These calculated values have been blurred a little, so none is exact

Compound, Symmetry, Case, Theory, Binding energy (positive if they attract) (Fermi level at mid-gap) [eV]
monoclinic HfO2, P21/c, complex of a Sc_Hf substitution and tantalum in place of one hafnium atom, approximate HSE06, 0.2